At the ML-r²SCAN+rVV10 level, SrLa3GdBiO8 (R-3m) shows an average LTC at 300 K excluding isotope scattering, from r2SCAN Boltzmann transport calculations of 3.7 W/(m·K).